Estimates for ideal, clean interfaces

Ni3N(0001)/HfGeTe4(010) interface | surrogate r2SCAN+rVV10 (remark: this method failed a lab check: work of separation) | work of separation: 1.5 J/m²